These notes report only estimates from a machine-learned model of what the named methods would give, not calculations or measurements. Some random noise has been added.

The short answer is that the ML-estimated HSE06 pair binding energy for neutral defects (isolated defects minus complex) for a Sb–Al defect pair (Sb<sub>O</sub>–Al<sub>In</sub>) in bixbyite In<sub>2</sub>O<sub>3</sub> is about 0.3 eV.
According to ML-estimated HSE06, the binding energy of the complex (isolated defects minus complex) for neutral pair from neutral constituents for the P$_{O}$-Zr$_{Sc}$ complex in cubic scandium oxide (Ia$\bar{3}$, cubic) equals 2.41 eV.
The ML-estimated r2SCAN number for the energy of segregation (dopant at the optimal interface site minus dopant in the semiconductor) of interstitial tungsten at the Si(111) face beneath a layer of YGe (CrB type) (remark: an idealized interface) is -1.7 eV.
Note on the B-As pair (Bᵢ–As_Hf) in ordered Hf₀.₅Zr₀.₅O₂ (Pc, an ordered alloy): binding energy (positive if they attract) (between neutral defects) with ML-estimated HSE06 is 3.33 eV.
Our ML-estimated r2SCAN estimate of the best-site segregation energy for one antimony atom in place of a host Si atom at an interface site in the CaAl2 (relaxed from COD 1010450)/Si(111) stack (remark: an idealized interface) is -1.40 eV.
For the relaxed film-substrate work of separation for Cu(111)/ZnTiO3(0001) with 1.2e15 atoms/cm² of manganese between film and substrate (remark: this method failed a lab check: a work of adhesion's change between two substrates), the ML-estimated r2SCAN+rVV10 value is about 2.1 J m⁻².
Checked the ML-estimated HSE06 pairing energy (neutral defects, energy cost of separating the pair) for a complex of an As substitutional on Si and an As substitutional on Si (AsSi–AsSi) in zincblende Si0.5Ge0.5 (an ordered alloy) and got 0.5 eV.
Next is an interstitial sulfur atom at the Si(111) face beneath a layer of TiC (remark: an idealized interface), where ML-estimated r2SCAN puts the solute segregation energy (energy with the dopant at its preferred interface site less that with it in the semiconductor) at -2.7 eV.
